# Estimates from a network trained on simulations for known or invented materials

At the ML-r2SCAN with HSE06's shift level, amorphous Al oxynitride with 24% N (remark: a learned potential made the glass; this method failed a lab check) shows a predicted Tauc bandgap E_g of 4.65 eV.